Estimates for ideal, clean interfaces

- Fd-3m MgCu2(111) on P63/mmc BN(0001): ML-r2SCAN+rVV10 (remark: this method failed a lab check: work of separation) W_sep 0.59 J/m2
- I4/mmm Pt2Si(100) on Pnma PtSi(101): ML-r2SCAN+rVV10 W_sep 2.74 J/m2
- film of NiS(101̄1) (R3m) on AlPO₄(0001) (P3₁21): ML-r2SCAN+rVV10 (remark: this method failed a lab check: work of separation) W_sep 0.82 J/m2
- Fm-3m NiSi2(111) on Fm-3m NbC(100): ML-r2SCAN+rVV10 W_sep 2.12 J/m2
- film of YB₁₂(100) (Fm3̄m) on Ag₂O₃(010) (Fdd2): ML-r2SCAN+rVV10 (remark: this method failed a lab check: work of separation) W_sep 7.32 J/m2
- film of Pd₃B(110) (Pnma) on AuSn₄(110) (Ccce): ML-r2SCAN+rVV10 W_sep 2.47 J/m2
- Ce(001) on RuO2(110) (rutile structure): ML-r2SCAN+rVV10 (remark: this method has passed no lab check, and failed one on pairs that react) W_sep 5.4 J/m2
- Pnma ZrGe(001) on F-43m CdS(110): ML-r2SCAN+rVV10 (remark: this method failed a lab check: work of separation) W_sep 1.19 J/m2
- Tl(0001)/AlN(101̄0): ML-r2SCAN+rVV10 (remark: this method failed its lab check) W_sep 0.95 J/m2
- film of PdGa(111) (P2₁3) on InSe(0001) (P6₃/mmc): ML-r2SCAN+rVV10 (remark: this method failed a lab check: work of separation) W_sep 0.97 J/m2
- film of Sr₂GeSe₄(100) (Ama2) on Cu₂SiS₃(010) (Cc): ML-r2SCAN+rVV10 W_sep 0.56 J/m2
- film of NiGe(001) (Pnma) on NbPd₃(001) (I4/mmm): ML-r2SCAN+rVV10 W_sep 3.45 J/m2